Surrogate-model predictions

We ran ML-estimated hybrid DFT (HSE06) on the Mg(Ga)–Ta(Ga) complex in monoclinic Ga2O3 and found that its binding energy (positive if they attract) (between neutral defects) is 3.57 eV.

We ran ML-estimated hybrid DFT (HSE06) on the F(N)–V(N) complex in wurtzite GaN and found that its binding energy (positive if they attract) (F_N(0) + v_N(0) → F_N–v_N(0)) is 0.84 eV.

When C on La's site next to Hf on La's site in hexagonal La2O3 (P-3m1) is calculated with ML-hybrid DFT (HSE06), the binding energy (positive if they attract) (C_La(-3) + Hf_La(+1) → C_La–Hf_La(-2)) is 0.98 eV.

When the Zn(Al)–Cr(i) complex in wurtzite AlN is calculated with ML-hybrid DFT (HSE06), the binding energy (positive if they attract) (between neutral defects) is 4.04 eV.

We ran ML-hybrid DFT (HSE06) on the Al(Sn)–Na(Sn) complex in rutile SnO2 and found that its binding energy (positive if they attract) (Al_Sn(0) + Na_Sn(+1) → Al_Sn–Na_Sn(+1)) is 1.31 eV.

When the C(Zr)–F(O) complex in monoclinic ZrO2 (#14) is calculated with ML-estimated hybrid DFT (HSE06), the binding energy (positive if they attract) (C_Zr(-4) + F_O(+1) → C_Zr–F_O(-3)) is 1.47 eV.

We ran estimated hybrid DFT (HSE06) on Sr on Si's site next to interstitial C in beta-Si3N4 (P63/m) and found that its binding energy (positive if they attract) (Sr_Si(-2) + C_i(+1) → Sr_Si–C_i(-1)) is 2.35 eV.

We ran ML-predicted hybrid DFT (HSE06) on the Al(Sc)–Na(i) complex in cubic Sc2O3 and found that its binding energy (positive if they attract) (Al_Sc(0) + Na_i(0) → Al_Sc–Na_i(0)) is 0.67 eV.

We ran estimated hybrid DFT (HSE06) on the Li(Hf)–Si(Hf) complex in monoclinic HfO2 and found that its binding energy (positive if they attract) (Li_Hf(0) + Si_Hf(0) → Li_Hf–Si_Hf(0)) is 1.25 eV.

When the B(C)–Sb(Si) complex in 4H-SiC is calculated with ML-hybrid DFT (HSE06), the binding energy (positive if they attract) (Fermi level at the conduction band's bottom) is 1.02 eV.

When Cd on Zn's site next to Ta on Ga's site in InGaZnO4 (P2/m) (an ordered alloy) is calculated with ML-hybrid DFT (HSE06), the binding energy (positive if they attract) (Cd_Zn(0) + Ta_Ga(+2) → Cd_Zn–Ta_Ga(+2)) is 0.14 eV.

We ran ML-hybrid DFT (HSE06) on the K(B)–O(N) complex in h-BN and found that its binding energy (positive if they attract) (between neutral defects) is 6.69 eV.

We ran ML-predicted hybrid DFT (HSE06) on the Ga(Si)–P(O) complex in alpha-quartz SiO2 and found that its binding energy (positive if they attract) (Ga_Si(0) + P_O(+1) → Ga_Si–P_O(+1)) is 3.38 eV.

When the W(Hf)–V(O) complex in ZrHfO4 (#7) (an ordered alloy) is calculated with surrogate hybrid DFT (HSE06), the binding energy (positive if they attract) (W_Hf(0) + v_O(+2) → W_Hf–v_O(+2)) is 0.44 eV.

We ran estimated hybrid DFT (HSE06) on the Nb(Zn)–Cu(i) complex in zincblende ZnS (#216) and found that its binding energy (positive if they attract) (Fermi level at the conduction band's bottom) is 0.12 eV.

We ran ML-estimated hybrid DFT (HSE06) on the Sc(Si)–Sn(Si) complex in Si-I and found that its binding energy (positive if they attract) (Sc_Si(0) + Sn_Si(0) → Sc_Si–Sn_Si(0)) is 0.25 eV.

When Li on Al's site next to a vacancy of Al in α-Al2O3 (R-3c) is calculated with ML-predicted hybrid DFT (HSE06), the binding energy (positive if they attract) (Li_Al(-1) + v_Al(0) → Li_Al–v_Al(-1)) is 1.03 eV.

When F on P's site next to a vacancy of Ga in zinc-blende GaP (F-43m) is calculated with estimated hybrid DFT (HSE06), the binding energy (positive if they attract) (F_P(+1) + v_Ga(-3) → F_P–v_Ga(-2)) is 2.45 eV.

We ran ML-predicted hybrid DFT (HSE06) on a defect pair of a substitutional Bi dopant and a substitutional vanadium dopant in Ge-I and found that its binding energy (positive if they attract) (Bi_Ge(+1) + vanadium_Ge(-1) → Bi_Ge–vanadium_Ge(0)) is 0.77 eV.

When the Li(Mo)–Fe(i) complex in 2H-MoS2 (#194) is calculated with surrogate hybrid DFT (HSE06), the binding energy (positive if they attract) (Li_Mo(-2) + Fe_i(+1) → Li_Mo–Fe_i(-1)) is 2.59 eV.

When As on S's site next to C on S's site in 2H-WS2 (P63/mmc) is calculated with surrogate hybrid DFT (HSE06), the binding energy (positive if they attract) (between neutral defects) is 0.8 eV.

We ran ML-predicted hybrid DFT (HSE06) on In on Zn's site next to interstitial C in wurtzite ZnO (P63mc) and found that its binding energy (positive if they attract) (In_Zn(+1) + C_i(+2) → In_Zn–C_i(+3)) is -1.21 eV.

We ran ML-hybrid DFT (HSE06) on the Nb(Ce)–Co(i) complex in ceria (CeO2) and found that its binding energy (positive if they attract) (Nb_Ce(+1) + Co_i(+2) → Nb_Ce–Co_i(+3)) is 0.36 eV.

We ran surrogate hybrid DFT (HSE06) on Al on Cd's site next to As on Te's site in zinc-blende CdTe (F-43m) and found that its binding energy (positive if they attract) (Al_Cd(+1) + As_Te(-1) → Al_Cd–As_Te(0)) is 0.59 eV.

When the S(O)–W(Sn) complex in alpha-SnO is calculated with estimated hybrid DFT (HSE06), the binding energy (positive if they attract) (Fermi level at mid-gap) is 0 eV.

When the Sc(B)–H(i) complex in cubic BAs is calculated with estimated hybrid DFT (HSE06), the binding energy (positive if they attract) (Sc_B(0) + H_i(+1) → Sc_B–H_i(+1)) is 0.72 eV.

When the Mo(Hf)–V(Si) complex in HfSiO4 (#141) is calculated with ML-predicted hybrid DFT (HSE06), the binding energy (positive if they attract) (Mo_Hf(-1) + v_Si(-4) → Mo_Hf–v_Si(-5)) is -1.07 eV.

When the Al(Ca)–Al(Ca) complex in CaF2 (#225) is calculated with ML-estimated hybrid DFT (HSE06), the binding energy (positive if they attract) (Al_Ca(+1) + Al_Ca(+1) → Al_Ca–Al_Ca(+2)) is 0.06 eV.

We ran ML-hybrid DFT (HSE06) on Nb on Ga's site next to Sn on Ga's site in zinc-blende GaAs (F-43m) and found that its binding energy (positive if they attract) (Nb_Ga(+1) + Sn_Ga(+1) → Nb_Ga–Sn_Ga(+2)) is -0.22 eV.

We ran ML-hybrid DFT (HSE06) on the O(Se)–Ta(W) complex in 2H-WSe2 (#194) and found that its binding energy (positive if they attract) (O_Se(0) + Ta_W(-1) → O_Se–Ta_W(-1)) is 0.27 eV.

When Al on Si's site next to Hf on Si's site in Si2N2O (Cmc21) is calculated with ML-hybrid DFT (HSE06), the binding energy (positive if they attract) (between neutral defects) is 0.24 eV.

When the Al(In)–Fe(In) complex in bixbyite In2O3 (#206) is calculated with surrogate hybrid DFT (HSE06), the binding energy (positive if they attract) (Al_In(0) + Fe_In(-1) → Al_In–Fe_In(-1)) is -0.06 eV.